Neural-network predictions for materials that may not exist (not calculations).

[ML-HSE06] RbKGeP (Pbcm): predicted least direct gap = 0.9 eV
[ML-r²SCAN] ScTi2Co14Si6Ge8 (P-6m2): bulk over shear modulus = 1.7
[ML-r²SCAN] Y2GeTe7 (Cmm2): vibrational free energy (298 K) = -59 meV/atom
[ML-r²SCAN] NbCdB (Cmcm): vibrational free energy (50 K) = 53 meV/atom